| formula | space group | case | functional | result |
|---|---|---|---|---|
| Ta2O5 | P-3c1 | temperature: 300 | ML-r2SCAN | isotropic average of the lattice thermal conductivity tensor at 300 K without isotopic disorder (phonon Boltzmann equation, r2SCAN meta-GGA) 6 W/(m K) |
| RbBi2CuSe4 | Cmcm | at 300 K | ML-r2SCAN+rVV10 | lattice thermal conductivity κ_pure of isotopically pure material 0.9 W/(m K) |
| InGa3N4 | P-43m | temperature: 300 | ML-r2SCAN | isotropic average of the lattice thermal conductivity tensor at 300 K without isotopic disorder (phonon Boltzmann equation, r2SCAN meta-GGA) 111 W/(m K) |
| Mn3SiO8 | Pmc21 | temperature: 300 | ML-r2SCAN | isotropic average of the lattice thermal conductivity tensor at 300 K without isotopic disorder (phonon Boltzmann equation, r2SCAN meta-GGA) 37 W/(m K) |
| BaH2SiAs4O14 | P-1 | T = 300 K | ML-r2SCAN | lattice thermal conductivity κ_pure of isotopically pure material 2.5 W/(m K) |
| AmMo3RhO12 | P1 | T = 300 K | ML-r2SCAN | lattice thermal conductivity κ_pure of isotopically pure material 1.8 W/(m K) |
| AgZnGaS3 | I-42d | temperature: 300 | ML-r2SCAN | isotropic average of the lattice thermal conductivity tensor at 300 K without isotopic disorder (phonon Boltzmann equation, r2SCAN meta-GGA) 2.3 W/(m K) |
| ZnB2S4 | I-4 | temperature: 300 | ML-r2SCAN | isotropic average of the lattice thermal conductivity tensor at 300 K without isotopic disorder (phonon Boltzmann equation, r2SCAN meta-GGA) 20 W/(m K) |
| α-Bi(SeO3)Cl | - | T = 300 K | ML-r2SCAN | lattice thermal conductivity κ_pure of isotopically pure material 0.9 W/(m K) |
| RbPdPaS3 | Cmcm | - | ML-r2SCAN+rVV10 | isotropic average of the lattice thermal conductivity tensor at 300 K without isotopic disorder (phonon Boltzmann equation, r2SCAN meta-GGA) 1.8 W/(m K) |
| Mg7HgZn16S24 | Pm | - | ML-r2SCAN+rVV10 | isotropic average of the lattice thermal conductivity tensor at 300 K without isotopic disorder (phonon Boltzmann equation, r2SCAN meta-GGA) 6 W/(m K) |
| BeY2O4 | P21/c | - | ML-r2SCAN | isotropic average of the lattice thermal conductivity tensor at 300 K without isotopic disorder (phonon Boltzmann equation, r2SCAN meta-GGA) 4 W/(m K) |
| ZnSnSbP | P1 | - | ML-r2SCAN | isotropic average of the lattice thermal conductivity tensor at 300 K without isotopic disorder (phonon Boltzmann equation, r2SCAN meta-GGA) 14 W/(m K) |
| CdInSbSe | Pmn21 | temperature: 300 | ML-r2SCAN+rVV10 | isotropic average of the lattice thermal conductivity tensor at 300 K without isotopic disorder (phonon Boltzmann equation, r2SCAN meta-GGA) 5 W/(m K) |
| ordered CaTe0.25S0.75 | R3m | temperature: 300 | ML-r2SCAN+rVV10 | isotropic average of the lattice thermal conductivity tensor at 300 K without isotopic disorder (phonon Boltzmann equation, r2SCAN meta-GGA) 3.2 W/(m K) |
| ordered BiTe0.5S2.5 | Pbam | T = 300 K | ML-r2SCAN+rVV10 | lattice thermal conductivity κ_pure of isotopically pure material 1.2 W/(m K) |
| AgCdAlF6 | P-31c | at 300 K | ML-r2SCAN | lattice thermal conductivity κ_pure of isotopically pure material 1.4 W/(m K) |
| Pd2GeS6 | C2/m | T = 300 K | ML-r2SCAN+rVV10 | lattice thermal conductivity κ_pure of isotopically pure material 25 W/(m K) |
| MgCdZn2S4 | I-4 | temperature: 300 | ML-r2SCAN+rVV10 | isotropic average of the lattice thermal conductivity tensor at 300 K without isotopic disorder (phonon Boltzmann equation, r2SCAN meta-GGA) 10 W/(m K) |
| Na2Li3Ca5As5 | C2 | at 300 K | ML-r2SCAN | lattice thermal conductivity κ_pure of isotopically pure material 1.9 W/(m K) |
| Ce3CoGaS7 | P63 | T = 300 K | ML-r2SCAN | lattice thermal conductivity κ_pure of isotopically pure material 1.3 W/(m K) |
| Ag2MgGeSe4 | I-4 | - | ML-r2SCAN+rVV10 | isotropic average of the lattice thermal conductivity tensor at 300 K without isotopic disorder (phonon Boltzmann equation, r2SCAN meta-GGA) 0.4 W/(m K) |
| CsSn3As3 | Pnma | - | ML-r2SCAN | isotropic average of the lattice thermal conductivity tensor at 300 K without isotopic disorder (phonon Boltzmann equation, r2SCAN meta-GGA) 1.3 W/(m K) |
| Au4GeSe4 | I-42m | temperature: 300 | ML-r2SCAN+rVV10 | isotropic average of the lattice thermal conductivity tensor at 300 K without isotopic disorder (phonon Boltzmann equation, r2SCAN meta-GGA) 1.3 W/(m K) |